Estimated by a model fitted to DFT

face-centered cubic Pd(100) grown on trigonal Ta₂C(0001) by ML-predicted r2SCAN+rVV10 => work of separation 5.9 J/m²
F-43m NiMnSb(111) on Pmmn CrSBr(001) by ML-predicted r2SCAN+rVV10 (remark: this method failed a lab check: work of separation) => work of separation 0.6 J/m²
hexagonal LiPd(101̄0) grown on B3 AlSb(100) by ML-predicted r2SCAN+rVV10 (remark: this method failed a lab check: work of separation) => work of separation 2.1 J/m²
hexagonal Ru₇B₃(0001) grown on hcp Er(0001) by ML-predicted r2SCAN+rVV10 => work of separation 4.8 J/m²
cubic V₃Si(110) grown on rhombohedral Pd₂₀Te₇(112̄0) by ML-predicted r2SCAN+rVV10 => work of separation 4.2 J/m²
P42/mnm SnO2(100) on F-43m VFeSb(110) by ML-predicted r2SCAN+rVV10 => work of separation 2.4 J/m²
cubic Mo₃Ga(111) grown on trigonal CaZn₂P₂(0001) by ML-predicted r2SCAN+rVV10 (remark: this method failed a lab check: work of separation) => work of separation 3.2 J/m²
rhombohedral perovskite LaCuO₃(011̄2) grown on cubic Nb₃Sn(100) by ML-predicted r2SCAN+rVV10 => work of separation 7.2 J/m²
hexagonal Pt₂B(0001) grown on hexagonal LaGa₂(0001) by ML-predicted r2SCAN+rVV10 => work of separation 3.4 J/m²
tetragonal Cu₂ZnGeS₄(001) grown on cubic MgS(100) by ML-predicted r2SCAN+rVV10 => work of separation 0.8 J/m²
Ca(001) on MoB(112) (α-MoB structure) by ML-predicted r2SCAN+rVV10 (remark: this method has passed no lab check, and failed one on pairs that react) => work of separation 2.4 J/m²
NiAs-type RhTe(101̄0) grown on tetragonal ScVO₄(101) by ML-predicted r2SCAN+rVV10 (remark: this method failed a lab check: work of separation) => work of separation 0.4 J/m²
tetragonal TaMoN(001) grown on trigonal Ni₂In₃(011̄1) by ML-predicted r2SCAN+rVV10 => work of separation 1.6 J/m²
Pbcm CaNb2O4(010) on Fd-3m Ge(111) by ML-predicted r2SCAN+rVV10 => work of separation 1.3 J/m²
tetragonal BaNb₄O₆(100) grown on orthorhombic Ag₅SbS₄(010) by ML-predicted r2SCAN+rVV10 (remark: this method failed a lab check: work of separation) => work of separation 1.7 J/m²
cubic SrO(100) grown on spinel MgSc₂S₄(110) by ML-predicted r2SCAN+rVV10 => work of separation 0.8 J/m²